tetragonal Ti5CoPd4 (P4/mmm); ML-r²SCAN; absorption of a small sphere in water (700 to 1350 nm): 5.55 μm²/μm³
NaCd4As3 (R-3m); ML-r²SCAN; absorption of a small sphere in water (700 to 1350 nm): 1.99 μm²/μm³
monoclinic Pd6Cu2Ag (C2/m); ML-r²SCAN; absorption of a small sphere in water (700 to 1350 nm): 3.66 μm²/μm³
orthorhombic Sc2Pd2Si3 (Cmcm); ML-r²SCAN; absorption of a small sphere in water (700 to 1350 nm): 4.96 μm²/μm³
orthorhombic MnGe4Zn2 (Cmmm); ML-r²SCAN; absorption of a small sphere in water (700 to 1350 nm): 3.30 μm²/μm³
cubic YNi2Bi (Fm-3m); ML-r²SCAN; absorption of a small sphere in water (700 to 1350 nm): 5.40 μm²/μm³
trigonal Sc2PuSe (P3m1); ML-r²SCAN; absorption of a small sphere in water (700 to 1350 nm): 5.69 μm²/μm³
RhNi4Cu3 (I4/mmm); ML-r²SCAN; absorption of a small sphere in water (700 to 1350 nm): 3.03 μm²/μm³
Ti3W13 (P4/nmm); ML-r²SCAN; absorption of a small sphere in water (700 to 1350 nm): 4.23 μm²/μm³
monoclinic Ga16Co19Au4 (P2/c); ML-r²SCAN; absorption of a small sphere in water (700 to 1350 nm): 5.10 μm²/μm³
cubic MnCoAlSn (F-43m); ML-r²SCAN; absorption of a small sphere in water (700 to 1350 nm): 6.23 μm²/μm³
trigonal Nb2Mo4Ir3Pt3 (P3m1); ML-r²SCAN; absorption of a small sphere in water (700 to 1350 nm): 3.22 μm²/μm³
orthorhombic YPt4Ga2 (Cmmm); ML-r²SCAN; absorption of a small sphere in water (700 to 1350 nm): 5.14 μm²/μm³
cubic AgPd2Sn (Fm-3m); ML-r²SCAN; absorption of a small sphere in water (700 to 1350 nm): 2.74 μm²/μm³
hexagonal YScGe4 (P6/mmm); ML-r²SCAN; absorption of a small sphere in water (700 to 1350 nm): 3.90 μm²/μm³
rhombohedral MgScTa3W5 (R-3m); ML-r²SCAN; absorption of a small sphere in water (700 to 1350 nm): 4.41 μm²/μm³
orthorhombic HfIrPd (Cmcm); ML-r²SCAN; absorption of a small sphere in water (700 to 1350 nm): 5.02 μm²/μm³
hexagonal NbIrAs (P-62m); ML-r²SCAN; absorption of a small sphere in water (700 to 1350 nm): 3.93 μm²/μm³
trigonal V5Ga2B2C (P3m1); ML-r²SCAN; absorption of a small sphere in water (700 to 1350 nm): 4.62 μm²/μm³
rhombohedral Y7ZrSiTe3 (R-3c); ML-r²SCAN+rVV10; absorption of a small sphere in water (700 to 1350 nm): 7.30 μm²/μm³
orthorhombic Ca3Pd2Ge7 (Cmmm); ML-r²SCAN; absorption of a small sphere in water (700 to 1350 nm): 4.46 μm²/μm³
tetragonal ScNbRh2 (P4/mmm); ML-r²SCAN; absorption of a small sphere in water (700 to 1350 nm): 4.51 μm²/μm³
AgZn8Cu5 (I-4); ML-r²SCAN; absorption of a small sphere in water (700 to 1350 nm): 2.38 μm²/μm³
hexagonal Ba3Ga2Al4 (P-6m2); ML-r²SCAN; absorption of a small sphere in water (700 to 1350 nm): 7.29 μm²/μm³
hexagonal YPt3 (P6_3/mmc); ML-r²SCAN; absorption of a small sphere in water (700 to 1350 nm): 5.18 μm²/μm³
ZrRh5In2 (I4/mmm); ML-r²SCAN; absorption of a small sphere in water (700 to 1350 nm): 3.26 μm²/μm³
orthorhombic Mg3Pd4 (Cmcm); ML-r²SCAN; absorption of a small sphere in water (700 to 1350 nm): 4.48 μm²/μm³
hexagonal Ba4Al2Sn2OsPt14 (P-6m2); ML-r²SCAN; absorption of a small sphere in water (700 to 1350 nm): 4.68 μm²/μm³
tetragonal ZnRu2B2 (P4/mbm); ML-r²SCAN; absorption of a small sphere in water (700 to 1350 nm): 4.08 μm²/μm³
HfAuAl2 (P4332); ML-r²SCAN; absorption of a small sphere in water (700 to 1350 nm): 4.90 μm²/μm³
orthorhombic CaRuMg2 (Pnma); ML-r²SCAN; absorption of a small sphere in water (700 to 1350 nm): 5.91 μm²/μm³
cubic ErAs (Pm-3m); ML-r²SCAN+rVV10; absorption of a small sphere in water (700 to 1350 nm): 10.3 μm²/μm³